Ni3Cu3Al2 (Pmmm) by ML-r²SCAN → shear modulus 82 GPa
silver phosphate (100) covered by titanium trialuminide (001), lattice match 4 by ML-r2SCAN+rVV10 (remark: this method failed a lab check) → work of separation 3.23 J/m²
ZrRh5 (Cmmm) by ML-r²SCAN → plasma frequency 5.12 eV
strontium titanate (100) covered by aluminum(111) by ML-r2SCAN+rVV10 (remark: this method failed a lab check) → work of separation 1.46 J/m²
In$_{0.5625}$Al$_{0.4375}$As$_{0.8125}$Sb$_{0.1875}$/Ga$_{0.3125}$Al$_{0.6875}$Sb on a (001) GaAs$_{0.625}$Sb$_{0.375}$ substrate by ML-HSE06 + spin-orbit coupling (remark: this method failed a lab check) → electron barrier from the first layer into the second 0.36 eV
Zr$_{3}$Ta$_{2}$Ir$_{3}$Pt(10$\bar{1}$2) (P6$_{3}$/mcm) by ML-GGA-PBEsol → surface energy 2.33 J/m2
double perovskite Pr$_{2}$MgIrO$_{6}$ by ML-r²SCAN → mean electron mass 6.9 m_e
Pt$_{9}$Si$_{5}$ (P6$_{3}$/m), neutral silicon-site vacancy, in the silicon-rich limit by ML-r²SCAN → defect formation energy 1.27 eV
Cd$_{4}$SeS$_{3}$ (R3m), chlorine at the selenium position by ML-HSE06 (remark: further charges may be stable) → transition level above valence band (0/-1) 2.01 eV
GdOs$_{3}$B$_{2}$ (P6/mmm) by ML-r²SCAN → bulk modulus 265 GPa
SrZr$_{4}$(AsO$_{4}$)$_{6}$ (R$\bar{3}$), zirconium antisite on the strontium site by ML-DD-RSH-CAM (remark: further charges may be stable) → transition level above valence band (+1/0) 5.47 eV
Zn solute in Ni at 600 K by ML-r²SCAN → free energy of segregation to grain boundaries -0.17 eV